{"formula": "C₆H₄AgN₅", "sg": "P-1", "xc": "ML-r2SCAN+rVV10", "hole eff. mass [m0]": 6}
{"formula": "Ba₂CaTl₂S₆", "sg": "Pnma", "xc": "ML-r2SCAN+rVV10", "hole eff. mass [m0]": 1.2}